Estimates, from a fitted model

# ML-estimated enthalpy of formation from the elements [eV/atom]; ML-estimated volume per atom [Å³]; ML-estimated melting point [K]
As4Rh: -0.36 18.68 1245
Cr2Ga: -0.06 12.79 1546
ZrTa₃O₆: -2.9 13.15 2342
Tl3ClO4: -0.8 17.02 1095
Na₃Ag₂I₅: -1.0 34.3 668
Cu2Bi3Cl4Br9: -0.73 30.3 515
Ba5PN5: -0.9 23.0 1274
Mn0.23Re0.77O2: -1.7 10.90 1665
Bi7Pt3: -0.23 26.0 924
R3m Sn0.3Ge0.71Te: -0.25 28.7 818
TiSi4: -0.36 14.68 1487
CoCl: -0.71 18.67 866
O₁₈S₃Sm₄Sr₃: -3.0 13.38 1608
CsPSe₂: -0.71 33.7 741
SmFO: -4.2 14.15 2456
SAuI: 0.01 29.4 602
Ge₅Ru (No. 65): -0.13 17.29 1014
Cs3Li2Y2P2I21: -1.0 42.2 657
MgHg₂S₃: -0.69 24.1 1163
RbBrF₂ (No. 62): -1.8 21.9 496
Mn(HSe)₂: -0.38 18.70 722
Ag₅Zn: -0.03 16.58 1070
Ta₄Ag₈SnO₁₆: -1.7 13.63 1244
Lu₃Ag₂Ge₂Br₃O₈: -2.3 17.05 1388